Every entry in this file is a machine-learned estimate of what the listed functional would return, not a calculated or measured result. Some random noise has been added.

Modelling a vacancy of B next to interstitial S in cubic BAs (F-43m) with estimated HSE06, one finds that the binding energy (energy cost of separating the pair) for neutral pair from neutral constituents is 4.5 eV.
The pair binding energy for neutral pair from neutral constituents (isolated defects minus complex) obtained with estimated HSE06 for La on Zn's site next to Sn on Zn's site in zinc-blende ZnS (F-43m) is about 0.70 eV.
The value we adopt for the estimated HSE06 binding energy Eb for neutral defects (> 0 is attractive) of Ru in an interstitial position adjacent to a N substitutional on O in m-hafnium oxide is about 4.18 eV.
The estimated HSE06 data give the Eb for neutral defects (positive = bound) for a close oxygen Frenkel pair (Vac_O–O_i) in α-tin monoxide (P4/nmm) as about 2.45 eV.
